README: all listed values are machine-learned estimates of what the stated method would give and should not be cited as calculations or measurements. Some random noise has been added.

Evaluating the defect-defect binding energy for the 1NN complex of a single Mo interstitial with an interstitial O atom in zinc-blende AlAs (remark: all defects neutral) with surrogate HSE06 gives about 2.40 eV.
Within surrogate HSE06, the interstitial trapping energy for an extra B atom between lattice sites bound to a vacant site bordered by four Ga in substitutional positions in germanium (remark: all defects neutral) comes to about 4.6 eV.
For a pair of adjacent defects in SiGe, ordered as zinc blende (the real alloy is random) comprising the Be_Si substitutional defect and one Fe atom in place of a host Ge atom, we find the surrogate HSE06 pairing energy (isolated neutral defects minus neutral pair, positive if bound) to be 0.4 eV.
The work of separation obtained with surrogate r2SCAN+rVV10 for Sb(0001) on cubic perovskite-type KMgF3(110) with 5.3 atoms of B per square nanometre trapped beneath the film (remark: this method failed a lab check: a work of adhesion's change between two substrates) is 0.2 J/m².
We consider LaB6(111) (calcium hexaboride structure) coated with Mg(0001), with 2.5e14 atoms/cm² of F at the boundary (remark: not checked against measurements), for which the surrogate r2SCAN impurity-modified work of separation is about 0.9 J/m2.
The surrogate r2SCAN+rVV10 result for the relaxed film-substrate work of separation of the TiN(001)/anti-CdI2-type Ta2C(01-11) interface with 4.8 H atoms per square nanometre (remark: this method has passed no lab check, and failed one on pairs that react) is 2.01 J/m2.
The value we adopt for the surrogate r2SCAN best-site segregation energy (interface minus semiconductor interior) of the amorphous Ga2O3/Si3Ge(001) heterointerface hosting Te on the Si sublattice (remark: an idealized interface; a learned potential made the glass) is -0.7 eV.
Within surrogate r2SCAN, the interfacial segregation energy (energy at the preferred interface site, taking the semiconductor interior as zero) for Co at an interstitial site located at the Si(111)/V3Sn (relaxed from COD 1540204) boundary (remark: an idealized interface) comes to about -2.1 eV.
The surrogate HSE06 functional places the binding energy (separated minus paired, all defects neutral) for W occupying one Ga site and one Na atom in place of a host Ga atom side by side in GaP (F-43m) at 1.21 eV.
We report the surrogate HSE06 binding energy (neutral pair relative to its separate neutral parts, positive if bound) for the 1NN complex of P substituting for N with one Bi atom in place of a host N atom in Si3N4 (P63/m) as 1.8 eV.
